Estimated by a model fitted to DFT

orthorhombic PtGe2(110) with a rock-salt PaAs(100) overlayer; ML-r2SCAN+rVV10; work per unit area to separate the interface into two free surfaces 1.72 J m-2
hexagonal BeO(11-20) with a monoclinic MoO2(010) overlayer; ML-r2SCAN+rVV10 (remark: this method failed a lab check: work of separation); work per unit area to separate the interface into two free surfaces 0.41 J m-2
trigonal BaMg2P2(10-11) with an orthorhombic Pd7Se4(010) overlayer; ML-r2SCAN+rVV10 (remark: this method failed a lab check: work of separation); work per unit area to separate the interface into two free surfaces 1.73 J m-2
hexagonal PtSn(10-10) with a cubic PtAl(110) overlayer; ML-r2SCAN+rVV10; work per unit area to separate the interface into two free surfaces 2.51 J m-2
tetragonal LuPO4(110) with a hexagonal WC(11-20) overlayer; ML-r2SCAN+rVV10 (remark: this method failed a lab check: work of separation); work per unit area to separate the interface into two free surfaces 1.85 J m-2
Hf-terminated SrHfO3(010) (orthorhombic perovskite type) with a Mo(110) overlayer; ML-r2SCAN+rVV10 (remark: this method failed a lab check: a work of adhesion's change between two substrates); reversible work per unit area to separate the interface into two free surfaces 1.77 J m-2
hexagonal CdSe(0001)A with a cubic RuAl(110) overlayer; ML-r2SCAN+rVV10 (remark: this method failed a lab check: work of separation); work per unit area to separate the interface into two free surfaces 1.48 J m-2
hexagonal Cr2AlC(10-10) with a NaCl-type ThSe(100) overlayer; ML-r2SCAN+rVV10; work per unit area to separate the interface into two free surfaces 1.19 J m-2
tetragonal Hf5Te4(100) with a bcc Ra(110) overlayer; ML-r2SCAN+rVV10; work per unit area to separate the interface into two free surfaces 0.66 J m-2
Pmc21 AlInN2(010) [wurtzite (10-10)] on P-3m1 Tm2O2S(0001); ML-r2SCAN+rVV10; work per unit area to separate the interface into two free surfaces 1.49 J m-2
orthorhombic CaSO4(100) with an orthorhombic Cu3Sn(100) overlayer; ML-r2SCAN+rVV10 (remark: this method failed a lab check: work of separation); work per unit area to separate the interface into two free surfaces 0.29 J m-2
Im-3m V(110) on I4/mcm Ir3Si(110); ML-r2SCAN+rVV10; work per unit area to separate the interface into two free surfaces 6.59 J m-2
hexagonal CdS(0001)B with a hexagonal Nb2GaC(0001) overlayer; ML-r2SCAN+rVV10 (remark: this method failed a lab check: work of separation); work per unit area to separate the interface into two free surfaces 3.42 J m-2
α-ThSiO4(100) with a tetragonal Ba2PbO4(112) overlayer; ML-r2SCAN+rVV10; work per unit area to separate the interface into two free surfaces 1.69 J m-2
Fm-3m Cu(100) on Im-3m Nb(110); ML-r2SCAN+rVV10; work per unit area to separate the interface into two free surfaces 3.67 J m-2
tetragonal AgIn5Se8(001) with an orthorhombic FeAl3Si2(001) overlayer; ML-r2SCAN+rVV10 (remark: this method failed a lab check: work of separation); work per unit area to separate the interface into two free surfaces 1.41 J m-2
tetragonal Mo2B(101) with a cubic YIr2(110) overlayer; ML-r2SCAN+rVV10; work per unit area to separate the interface into two free surfaces 5.75 J m-2
hexagonal GaN(10-10) with a cubic HoTl(100) overlayer; ML-r2SCAN+rVV10 (remark: this method failed a lab check: work of separation); work per unit area to separate the interface into two free surfaces 2.77 J m-2
orthorhombic BaCO3(001) with a chalcopyrite CuBS2(101) overlayer; ML-r2SCAN+rVV10; work per unit area to separate the interface into two free surfaces 0.58 J m-2
trigonal Sb2Te(0001) with a cubic Sc3InN(100) overlayer; ML-r2SCAN+rVV10; work per unit area to separate the interface into two free surfaces 2.36 J m-2
orthorhombic RuAs2(001) with a cubic ZnSe(110) overlayer; ML-r2SCAN+rVV10; work per unit area to separate the interface into two free surfaces 1.06 J m-2
monoclinic Pd7Se2(10-1) with a hexagonal NdGa2(10-11) overlayer; ML-r2SCAN+rVV10; work per unit area to separate the interface into two free surfaces 2.98 J m-2
P4/nmm ZrSiSe(001) on Pm-3m Ni3Si(100); ML-r2SCAN+rVV10; work per unit area to separate the interface into two free surfaces 2.13 J m-2
BaO-terminated BaSnO3(001) (cubic perovskite type) with a W(110) overlayer; ML-r2SCAN+rVV10 (remark: this method failed a lab check: a work of adhesion's change between two substrates); reversible work per unit area to separate the interface into two free surfaces 1.22 J m-2